ML-r²SCAN+rVV10, against HSE06's band edges gives the Sn_Sb defect in O2SbTl (space group C2/c, No. 15) a depth of the deepest CTL from the closest band edge of 0.73 eV.
ML-r²SCAN+rVV10, against HSE06's band edges predicts that interstitial Mn in PdSiSe3 (space group C2/m) has a depth of the deepest CTL from the closest band edge of 0.52 eV.
ML-r²SCAN, against HSE06's band edges gives the Ga_i defect in CuInSe4Sn (space group I-4, No. 82) a depth of the deepest CTL from the closest band edge of 0.337 eV.
ML-r²SCAN, against HSE06's band edges predicts that the H_i defect in K3N3Tc (space group P21/c, No. 14) has a depth of the deepest CTL from the closest band edge of 1.06 eV.
ML-r²SCAN, against HSE06's band edges gives Ir on Se's site in BaCu2Se2 (space group Pnma) a depth of the deepest CTL from the closest band edge of 0.52 eV.
ML-r²SCAN, against HSE06's band edges gives interstitial O in Ra2In2O5 (space group Ima2) a depth of the deepest CTL from the closest band edge of 0.67 eV.
ML-r²SCAN, against HSE06's band edges gives the Bi_Si defect in CdIn6P12Si3Zn2 (space group P-4, No. 81) a depth of the deepest CTL from the closest band edge of 0.90 eV.
ML-r²SCAN+rVV10, against HSE06's band edges predicts that Se on Cl's site in Fr2PbCl4 (space group P-3m1) has a depth of the deepest CTL from the closest band edge of 1.31 eV.
ML-r²SCAN+rVV10, against HSE06's band edges predicts that the H_i defect in Ag2S4SiSr (space group I222, No. 23) has a depth of the deepest CTL from the closest band edge of 0.422 eV.
ML-r²SCAN, against HSE06's band edges predicts that the Rh_Cu defect in Cu2GeS2Te (space group Imm2, No. 44) has a depth of the deepest CTL from the closest band edge of 0.326 eV.
ML-r²SCAN+rVV10, against HSE06's band edges predicts that the Cu_i defect in Ge4Se3Te (space group Pmn21, No. 31) has a depth of the deepest CTL from the closest band edge of 0.173 eV.
ML-r²SCAN+rVV10, against HSE06's band edges predicts that P on Se's site in GaSeI (space group P21/c) has a depth of the deepest CTL from the closest band edge of 1.05 eV.
ML-r²SCAN+rVV10, against HSE06's band edges predicts that the Ga_i defect in Cu2GeSTe3Zn (space group Cm, No. 8) has a depth of the deepest CTL from the closest band edge of 0.154 eV.
ML-r²SCAN, against HSE06's band edges gives the Pt_Ga defect in CuGaOS (space group I212121, No. 24) a depth of the deepest CTL from the closest band edge of 0.56 eV.
ML-r²SCAN, against HSE06's band edges gives interstitial Al in La2O2(O2) (space group Immm) a depth of the deepest CTL from the closest band edge of 2.03 eV.
ML-r²SCAN, against HSE06's band edges gives Ni on In's site in InAl3As4 (space group P-43m) a depth of the deepest CTL from the closest band edge of 0.77 eV.